Machine-learning estimates for materials that may not exist:

We ran ML-r2SCAN+rVV10 with HSE06 band edges on tetragonal NbP(101) on orthorhombic Ba2ZnAs2(010) (remark: this method failed a lab check) and found that its Schottky barrier to the conduction band is 0.32 eV. When hexagonal MnSb(10-11) on cubic PbTiO3(100) is calculated with ML-r2SCAN+rVV10 with HSE06 band edges (remark: this method failed a lab check), the Schottky barrier to the conduction band is 0.20 eV. When tetragonal CoPt(101) on orthorhombic As2O5(100) is calculated with ML-r2SCAN+rVV10 with HSE06 band edges (remark: this method failed a lab check), the Schottky barrier to the conduction band is 0.29 eV. When tetragonal Nb3Si(110) on monoclinic Zn2V2O7(021) is calculated with ML-r2SCAN+rVV10 with HSE06 band edges (remark: this method failed a lab check), the Schottky barrier to the conduction band is 0.24 eV. We ran ML-r2SCAN+rVV10 with HSE06 band edges on hexagonal Zr5Si3(0001) on tetragonal LaCuOSe(100) (remark: this method failed a lab check) and found that its Schottky barrier to the conduction band is 1.05 eV. When cubic TiN(100) on LaSbTe(001) (Pnma) is calculated with ML-r2SCAN+rVV10 with HSE06 band edges (remark: this method failed a lab check), the Schottky barrier to the conduction band is 0.02 eV. We ran ML-r2SCAN+rVV10 with HSE06 band edges on hexagonal Ti2GaC(0001) on orthorhombic Cd2GeAs4(100) (remark: this method failed a lab check) and found that its Schottky barrier to the conduction band is 0.46 eV. When D03 LaMg3(100) on cubic La2Hf2O7(110) is calculated with ML-r2SCAN+rVV10 with HSE06 band edges (remark: this method failed a lab check), the Schottky barrier to the conduction band is 1.31 eV. When Fd-3m LaRh2(111) on P3121 GaPO4(0001) is calculated with ML-r2SCAN+rVV10 with HSE06 band edges (remark: this method failed a lab check), the Schottky barrier to the conduction band is 1.71 eV. We ran ML-r2SCAN+rVV10 with HSE06 band edges on Pm-3m CoAl(111) on I4/mmm Ca4As2O(101) (remark: this method failed a lab check) and found that its Schottky barrier to the conduction band is 0.54 eV. When tetragonal MoSi2(101) on hexagonal Na3As(0001) is calculated with ML-r2SCAN+rVV10 with HSE06 band edges (remark: this method failed a lab check), the Schottky barrier to the conduction band is -0.08 eV. We ran ML-r2SCAN+rVV10 with HSE06 band edges on Im-3m Mo(111) on P63mc ZnO(0001)A (remark: this method failed a lab check) and found that its Schottky barrier to the conduction band is 0.10 eV. We ran ML-r2SCAN+rVV10 with HSE06 band edges on Im-3m Ta(111) on P31c Si3N4(10-10) (remark: this method failed a lab check) and found that its Schottky barrier to the conduction band is 3.49 eV. When rhombohedral LaCuO3(01-12) on trigonal CaMg2As2(0001) is calculated with ML-r2SCAN+rVV10 with HSE06 band edges (remark: this method failed a lab check), the Schottky barrier to the conduction band is 1.34 eV. When I4/mcm Ta5Si3(101) on R-3m CuFeO2(01-12) is calculated with ML-r2SCAN+rVV10 with HSE06 band edges (remark: this method failed a lab check), the Schottky barrier to the conduction band is 0.83 eV. We ran ML-r2SCAN+rVV10 with HSE06 band edges on CsCl-type PrHg(100) on cubic BaSnO3(100) (remark: this method failed a lab check; 4f levels left out) and found that its Schottky barrier to the conduction band is -0.95 eV.